Properties predicted by machine learning (not first-principles results).

1. NbSi2 on top of Ga2AsSb (001): ML-DFT (r2SCAN) γ_int 1.46 J m⁻²
2. MgSc6Ga2Fe2Rh5 (P1): ML-DFT (r2SCAN) intraband plasma frequency 2.08 eV